Approximate values from a learned model for possibly hypothetical materials (not calculations).

Calculations on Ag2MgGeS4 in #121 with ML-r2SCAN yield a largest longitudinal e of 0.3 C/m².
With ML-r2SCAN+rVV10 and r2SCAN, we obtain for BeIrSbSe2 in #29 a largest longitudinal e of 0.2 C/m².